{"compound": "HgZnS2", "space_group": "Pna21", "system": "Eu on Zn's site", "method": "ML-r²SCAN with HSE06 band edges", "remark": "further charges may be stable", "trap level Et − Ev (+/0) [eV]": 0.8}
{"compound": "MnZrSi", "space_group": "Amm2, #38", "method": "ML-r2SCAN", "K0 [GPa]": 125}
{"compound": "film of strontium monogermanide on indium arsenide (001)", "method": "ML-r2SCAN", "interfacial energy σ [J m⁻²]": -0.5}
{"compound": "amorphous silicon tantalum yttrium oxide (Si0.45Ta0.36Y0.19O2.085)", "method": "ML-r2SCAN", "remark": "a learned potential made the glass", "ΔEf [eV/atom]": -3.1}
{"compound": "amorphous Al62Si21B17 oxynitride with 26% N", "method": "ML-r²SCAN+rVV10", "remark": "a learned potential made the glass", "Young's modulus E [GPa]": 146}
{"compound": "amorphous SiO2/HfO2 interface modified by an oxide layer of 75 at.% Pr and 25 at.% Tl on a cation basis", "method": "ML-r2SCAN", "remark": "a learned potential made the glass; this method failed a lab check; the HfO2 is largely crystalline", "Vt shift [V]": -0.76}
{"compound": "ScIn3 on Ge(110)", "method": "ML-r²SCAN with HSE06 band edges", "remark": "this method failed a lab check", "Schottky barrier height for electrons [eV]": 0.4}
{"compound": "silver (111) on disilicon dinitride oxide (110)", "method": "ML-r²SCAN+rVV10 with HSE06 band edges", "Schottky barrier height for electrons [eV]": 4.3}
{"compound": "amorphous Sn0.6Al0.4O1.8 on monolayer MoS2", "method": "ML-r²SCAN with hybrid band edges", "remark": "a learned potential made the glass; this method failed a lab check", "conduction band offset (CBO, Sn0.6Al0.4O1.8 relative to MoS2) [eV]": -0.6}
{"compound": "La4SbAsTe2", "space_group": "P2/m, #10", "method": "ML-r²SCAN+rVV10", "ħω_p [eV]": 3.5}
{"compound": "Mo2DyGe4", "space_group": "I4/mmm, #139", "system": "(112) face", "method": "ML-r2SCAN", "vacuum work function [eV]": 4.2}
{"compound": "Ba5Se4S", "space_group": "Immm, #71", "system": "Se-site N", "method": "ML-HSE06", "remark": "further charges may be stable", "trap level Et − Ev (0/-) [eV]": 1.9}
{"compound": "6H-Ta2Ba4O9", "space_group": "P6_3/m, #176", "method": "ML-r2SCAN", "high-frequency dielectric constant ε∞": 3.6}
{"compound": "amorphous Hf82Sr18 oxide", "method": "ML-r²SCAN+rVV10", "remark": "a learned potential made the glass", "density [g/cm³]": 8.5}
{"compound": "RbNa2ScP2O8", "space_group": "P-3m1, #164", "system": "(0001) face", "method": "ML-r2SCAN", "IP [eV]": 5.6}
{"compound": "La12Al3Zn2Pd9Pt", "space_group": "P4/mmm", "method": "ML-r2SCAN", "heat of formation [eV/atom]": -0.7}
{"compound": "YSi", "space_group": "Cmcm, #63", "system": "interstitial Si diffusion, path: the easiest", "method": "ML-r²SCAN on a learned potential's paths", "migration barrier [eV]": 0.9}
{"compound": "TlHgAc", "space_group": "P6_3/mmc, #194", "system": "(0001) face", "method": "ML-r2SCAN", "DFT-r2SCAN adsorption energy of atomic fluorine [eV]": -2.8}
{"compound": "GaNi3Mn2", "space_group": "C2/m, #12", "method": "ML-r2SCAN", "shear elastic modulus [GPa]": 73}
{"compound": "Li11H15BF2", "space_group": "P-1, #2", "method": "ML-r²SCAN+rVV10", "predicted bandgap energy [eV]": 2.5}
{"compound": "Rh2ZrTi", "space_group": "P4/mmm, #123", "method": "ML-r2SCAN", "ħω_p [eV]": 5.1}
{"compound": "InPd2F7", "space_group": "C2/c, #15", "method": "ML-r2SCAN", "CBM effective mass [m₀]": 4}
{"compound": "film of ScNiGa2 on aluminum antimonide (001)", "method": "ML-r²SCAN with HSE06 band edges", "remark": "this method failed a lab check", "Schottky barrier height for electrons [eV]": 0.8}
{"compound": "AlCd2AgTe4", "space_group": "I-42m, #121", "method": "ML-HSE06 with spin-orbit coupling where it matters, over all directions", "CBM effective mass [m₀]": 0.13}